Estimates for ideal, clean interfaces

| Formula | Method | Separation work [J/m^2] |
|---|---|---|
| rhombohedral Pd20Te7(01-12) with an orthorhombic ZrPtGe(100) overlayer | ML-predicted r2SCAN+rVV10 | 3.8 |
| cubic NbRh3(110) with a hexagonal WC(10-10) overlayer | ML-predicted r2SCAN+rVV10 | 4.9 |
| monoclinic La2SiO5(10-1) with an orthorhombic BaCl2(001) overlayer | ML-predicted r2SCAN+rVV10 | 0.8 |
| I41/amd Sn(110) on Pnma ZrPtGe(100) | ML-predicted r2SCAN+rVV10 | 2.6 |